Values estimated by a neural network for materials that may not exist.

[an ML model of a dielectric-dependent hybrid+SOC] BaZr0.75Ge0.25O3/SrZr0.75Sn0.25O3 interface, coherently strained to (001)-oriented La0.5Y0.5Ga0.5Sc0.5O3 (remark: this method failed a lab check): hole barrier from the first layer into the second = 0.2 eV
[ML-DFT-r2SCAN] Y4Si3 [I-43d], (310) surface: surface energy = 1.4 J/m2
[ML-r²SCAN with HSE06's shift] 57Ta2O5-35Nb2O5-8La2O3 glass (mol%) (remark: a learned potential made the glass; this method failed a lab check): estimated Tauc gap = 4.4 eV
[ML-r²SCAN+rVV10] monoclinic AgRhTe4 [P2/m], (11-1) surface plane: surface energy = 0.6 J/m2
[ML-r²SCAN+rVV10] ZnP8Te [P21/m], (20-1) surface: work function = 4.9 eV
[ML-DFT-HSE06] monoclinic BaCuPaS4 [P2_1/m]: estimated band gap = 1.2 eV
[an ML model of a dielectric-dependent hybrid+SOC] NaTaO3/SrSnO3 interface, coherently strained to (001)-oriented Ca0.5Pb0.5SnO3 (remark: this method failed a lab check): hole barrier from the first layer into the second = 0.5 eV
[ML-DFT-HSE06] triclinic MnTaO3 [P-1]: electronic permittivity = 5.4